Calculated results with some random noise added

* monoclinic HfO2, substitutional barium on the hafnium sublattice paired with interstitial fluorine: approximate HSE06 (remark: Ba_Hf–F_i can rearrange into a lower defect) location of ε(0/-1) above the valence band edge 0.82 eV
* HfZrO4 (space group Pc), one Si atom in place of a host Hf atom and a vacancy left by a missing Hf atom on neighbouring sites, an ordered alloy: approximate HSE06 (remark: the host may rearrange around Si_Hf–v_Hf(0); the host may rearrange around Si_Hf–v_Hf(-1)) 0/-1 thermodynamic level (from VBM) 1.88 eV
* α-quartz SiO2, C at a site normally held by Si as a nearest neighbour of substitutional Mg on the Si site: approximate HSE06 (remark: C_Si–Mg_Si can rearrange into a lower defect) 0/-1 charge-state transition energy above the VBM 2.79 eV
* diamond cubic Si (space group Fd-3m), C_Si-V_Si pair: approximate HSE06 -1/-2 level, VBM-referenced 0.47 eV
* alpha-Al2O3, 1NN complex of an empty Al lattice site with a single Ge atom replacing Al: approximate HSE06 (remark: Ge_Al–v_Al can rearrange into a lower defect) transition level for -1/-2 relative to the VBM 1.82 eV
* wurtzite AlN, C atom occupying a N site next to the N vacancy: approximate HSE06 thermodynamic charge transition level (+3/+2) from the valence band -0.49 eV
* bulk 2H-MoS2, S vacancy next to Nb substituting for Mo: approximate HSE06 position of the 0/-1 level above the VBM -0.52 eV
* monoclinic ZrO2, complex of La on the Zr site and a H_i interstitial: approximate HSE06 location of ε(0/-2) above the valence band edge 4.27 eV
* 4H-SiC (space group P63mc), Al on Si's site next to O on C's site: approximate HSE06 transition level above valence band (+1/0) 2.52 eV
* zinc-blende CdTe, single Na atom replacing Cd and the P-on-Te substitution on neighbouring sites: approximate HSE06 (remark: the host may rearrange around Na_Cd–P_Te(0); a lower state of Na_Cd–P_Te(0) may be missing) transition level above valence band (0/-1) 1.08 eV
* cubic ZnS, Ag_Zn-Na_Zn complex: approximate HSE06 location of ε(0/-1) above the valence band edge 0.41 eV
* zircon (ZrSiO4), N on O's site next to P on Si's site: approximate HSE06 (+1/0) level measured from the valence band maximum 1.5 eV
* wurtzite GaN, Be on Ga's site next to interstitial F: approximate HSE06 (remark: Be_Ga–F_i(+1) can rearrange into a lower defect; Be_Ga–F_i can rearrange into a lower defect) ε(+1/0) − E_V 0.36 eV
* hexagonal La2O3, Y on La's site next to a vacancy of O: approximate HSE06 ε(+1/0) above the valence band maximum 3.87 eV